Estimated by a model fitted to DFT

According to ML-predicted r²SCAN+rVV10, La<sub>2</sub>BiO<sub>2</sub> (101) (I4/mmm) on LaS (100) (Fm-3m) has an interface separation energy of 1.07 J/m².

At the ML-predicted r²SCAN+rVV10 level, P63/mmc La(0001) on P-3m1 BaMg2Bi2(0001) (remark: this method failed a lab check: work of separation) shows an interface separation energy of 1.45 J/m².

At the ML-predicted r²SCAN+rVV10 level, Tc (0001) (P6<sub>3</sub>/mmc) on SnF<sub>4</sub> (001) (I4/mmm) (remark: this method failed a lab check: work of separation) shows an interface separation energy of 0.7 J/m².

According to ML-predicted r²SCAN+rVV10, Cmcm YGe(010) on Pnma CsPbBr3(010) (remark: this method failed a lab check: work of separation) has an interface separation energy of 1.07 J/m².

At the ML-predicted r²SCAN+rVV10 level, Fm-3m LaH2(110) on P4/mmm MnPt(110) shows an interface separation energy of 2.15 J/m².

According to ML-predicted r²SCAN+rVV10, an Au (111) coating on Ti<sub>2</sub>N (101) (remark: this method has passed no lab check, and failed one on pairs that react) has a work of interfacial separation per unit area of 3.04 J/m².

According to ML-predicted r²SCAN+rVV10, NbN (100) (Fm-3m) on WP<sub>2</sub> (021) (Cmc2<sub>1</sub>) has an interface separation energy of 1.85 J/m².

At the ML-predicted r²SCAN+rVV10 level, a Ni (001) coating on ZnF<sub>2</sub> (100) (remark: this method has passed no lab check, and failed one on pairs that react) shows a work of interfacial separation per unit area of 1.05 J/m².

According to ML-predicted r²SCAN+rVV10, a Pb (001) coating on rutile-type TiO<sub>2</sub> (100) (remark: this method failed a lab check: a work of adhesion's change between two substrates) has a work of interfacial separation per unit area of 0.44 J/m².

According to ML-predicted r²SCAN+rVV10, CaMg<sub>2</sub>Bi<sub>2</sub> (0001) (P-3m1) on Ge (110) (Fd-3m) has an interface separation energy of 1.04 J/m².

According to ML-predicted r²SCAN+rVV10, a TiN (001) coating on S-ended Ti<sub>2</sub>SC (0001) (remark: this method has passed no lab check, and failed one on pairs that react) has a work of interfacial separation per unit area of 1.58 J/m².

At the ML-predicted r²SCAN+rVV10 level, I4/mcm Ni2B(101) on Im-3m Li(100) shows an interface separation energy of 2.72 J/m².

According to ML-predicted r²SCAN+rVV10, a Zn (0001) coating on C49-type TiSi<sub>2</sub> (111) (remark: this method has passed no lab check, and failed one on pairs that react) has a work of interfacial separation per unit area of 1.48 J/m².

According to ML-predicted r²SCAN+rVV10, Ni (100) (Fm-3m) on Ta<sub>2</sub>Se<sub>3</sub> (10-1) (P2<sub>1</sub>/m) has an interface separation energy of 1.82 J/m².

At the ML-predicted r²SCAN+rVV10 level, BaZrO<sub>3</sub> (100) (Pm-3m) on PbF<sub>2</sub> (111) (Fm-3m) shows an interface separation energy of 1.06 J/m².

At the ML-predicted r²SCAN+rVV10 level, P-3m1 MgCl2(0001) on P-3m1 MgO2H2(0001) shows an interface separation energy of 0.21 J/m².

According to ML-predicted r²SCAN+rVV10, Y<sub>2</sub>C (10-14) (R-3m) on SrMg<sub>2</sub>N<sub>2</sub> (10-11) (P-3m1) (remark: this method failed a lab check: work of separation) has an interface separation energy of 1.63 J/m².

According to ML-predicted r²SCAN+rVV10, Fm-3m CeO2(111) on Pnma SrCaSi(100) has an interface separation energy of 1.27 J/m².

According to ML-predicted r²SCAN+rVV10, InTaO<sub>4</sub> (010) (P2/c) on K<sub>3</sub>Sb (0001) (P6<sub>3</sub>/mmc) has an interface separation energy of 0.9 J/m².

According to ML-predicted r²SCAN+rVV10, PdCu<sub>3</sub> (110) (Pm-3m) on Ta (110) (Im-3m) has an interface separation energy of 4.47 J/m².

At the ML-predicted r²SCAN+rVV10 level, Pm-3m ScPt3(100) on P-3m1 Ta2C(0001) shows an interface separation energy of 6.11 J/m².

At the ML-predicted r²SCAN+rVV10 level, CuInS<sub>2</sub> (110) (I-42d) on LaScO<sub>3</sub> (001) (Pnma) shows an interface separation energy of 1.31 J/m².

According to ML-predicted r²SCAN+rVV10, Pm-3m YZn(100) on Pm-3m TmAu(111) has an interface separation energy of 2.6 J/m².

According to ML-predicted r²SCAN+rVV10, NiS (02-21) (R3m) on Os (10-11) (P6<sub>3</sub>/mmc) has an interface separation energy of 3.38 J/m².

According to ML-predicted r²SCAN+rVV10, TaO<sub>2</sub> (101) (P4<sub>2</sub>/mnm) on Cd (0001) (P6<sub>3</sub>/mmc) has an interface separation energy of 0.79 J/m².

At the ML-predicted r²SCAN+rVV10 level, Na (111) (Im-3m) on FeRh (100) (Pm-3m) shows an interface separation energy of 1.83 J/m².

At the ML-predicted r²SCAN+rVV10 level, Ag (111) (Fm-3m) on Ta<sub>2</sub>AlC (0001) (P6<sub>3</sub>/mmc) shows an interface separation energy of 3.37 J/m².

According to ML-predicted r²SCAN+rVV10, Pm-3m LaAlO3(110) on Fm-3m Li2Se(110) has an interface separation energy of 0.77 J/m².

At the ML-predicted r²SCAN+rVV10 level, NbPd<sub>3</sub> (101) (I4/mmm) on SrGeTeO<sub>6</sub> (11-22) (P312) (remark: this method failed a lab check: work of separation) shows an interface separation energy of 4.2 J/m².

At the ML-predicted r²SCAN+rVV10 level, TmAu (110) (Pm-3m) on LaLuO<sub>3</sub> (001) (Pnma) (remark: this method failed a lab check: work of separation) shows an interface separation energy of 1.96 J/m².

According to ML-predicted r²SCAN+rVV10, Fm-3m TaC(100) on Imma Ca3GeO(110) (remark: this method failed a lab check: work of separation) has an interface separation energy of 1.38 J/m².

At the ML-predicted r²SCAN+rVV10 level, PdGe (101) (Pnma) on RbAgO (110) (I4/mmm) (remark: this method failed a lab check: work of separation) shows an interface separation energy of 0.57 J/m².